Compound	Symmetry	Method	Result
IrCuAl4	No. 123	ML-DFT-r2SCAN	bare plasma frequency ω_pl 6.79 eV
La4N3	No. 166	ML-DFT-r2SCAN	ħω_p (r²SCAN) 2.93 eV